Values estimated by a neural network for real and hypothetical materials (not first-principles results)

With ML-r²SCAN, we obtain for a neutral aluminum monovacancy in tetragonal Ir₃Al (space group I4/mcm, No. 140) (Al-rich limit) an E_f of 3.7 eV.